A fitted model's guesses for materials that may not exist (not calculations).

With ML-r²SCAN, we obtain for P/Se site exchange in monoclinic Sr2P2Se6 [#7] (charge: 0) a formation energy of a pair of neighbouring anti-site defects of 3.66 eV.
Calculations on monoclinic Th3Y2N6 [#14] with ML-HSE06 yield an estimated bandgap of 1.96 eV.
With ML-r²SCAN, we obtain for the ZnO(000-1)/PdBi2 interface an energy per unit interface area of 1.07 J/m^2.
With ML-r²SCAN, we obtain for a single zinc impurity atom in bcc elemental gallium [#229] an enthalpy of solution from the pure element of 0.16 eV.
Calculations on amorphous 40Y2O3–34Nb2O5–26B2O3 (mol%) with ML-r2SCAN+rVV10 (remark: a learned potential made the glass) yield an E_form of -3.21 eV atom⁻¹.
With ML-r²SCAN, we obtain for Rb3V5O14 [P31m] (remark: without LO-TO splitting) a highest phonon wavenumber at q = 0 (without LO–TO splitting) of 1030 cm⁻¹.
Calculations on the ZrO2–InGaP2 interface with ML-r2SCAN with hybrid band edges (remark: a learned potential made the glass; this method failed a lab check) yield an electron injection barrier of 1.41 eV.
Calculations on InxAl1−xN (x = 0.375)/CdxZn1−xO (x = 0.1875), pseudomorphic on ZnO(0001) with ML-HSE06 + spin-orbit coupling (remark: this method failed a lab check) yield a CBO (Cd0.1875Zn0.8125O − In0.375Al0.625N) of -0.47 eV.